# Approximate values from a learned model for materials that may not exist (not simulated directly)

AgCu2AsS4 in I-42m, N on S's site / ML-DD-RSH-CAM (remark: further charges may be stable) / ε(0/−) − Ev: 0.62 eV
triclinic LaPSe2S2 in P-1, 300 K / ML-r2SCAN+rVV10 / isotopically pure κph: 1.37 W m⁻¹ K⁻¹
orthorhombic Pt2Pd in Cmcm / ML-r2SCAN meta-GGA / ħω_p: 6.20 eV
orthorhombic AlV6S12 in Imm2 / ML-r2SCAN meta-GGA / effective mass (holes): 4.8 m₀
monoclinic C3H7N2O4PS in P2_1/c / ML-r2SCAN meta-GGA / effective mass (holes): 9.3 m₀
ZnHgCd2S4 in I-42m, (110) surface / ML-r2SCAN+rVV10 / E_surf: 0.55 J/m²
CuBSe2 in I-42d, B and Cu on each other's sites, charge: 0 / ML-r2SCAN meta-GGA / E_f (close antisite pair): 2.27 eV
ZrMnTe homobilayer / ML-r2SCAN+rVV10 (remark: this method failed a lab check) / reversible work of separation per unit interface area: 0.425 J/m²
tetragonal Li2SiF6 in P4_2/mnm / ML-r2SCAN0 / static relative permittivity: 5.64
rhombohedral BeAlSbS in R3m / ML-r2SCAN+rVV10 / average electron effective mass: 0.31 m₀
Zr5Te4 in I4/m, neutral Te vacancy, Te-rich / ML-r2SCAN meta-GGA / E_form: 3.92 eV
Pd(111) on Ca-ended CaTiO3(010) (orthorhombic perovskite structure) / ML-r2SCAN+rVV10 (remark: this method failed a lab check) / interfacial cleavage energy: 1.15 J/m²